Q: What does ML-r2SCAN with HSE06 band edges give for the TaPt3/diamond (110) contact (remark: this method failed a lab check)?
A: The electron barrier is 4.26 eV.

Q: What does ML-r2SCAN+rVV10 give for monolayer BiOCl on Ti2CCl2?
A: The unrelaxed work of separation is 0.22 J/m².